Neural-network predictions:

Task: estimate the ML-r2SCAN+rVV10 with HSE06 band edges result for the RbI(100)/Ge(100) heterojunction.
Answer: conduction offset (film less substrate) 1.22 eV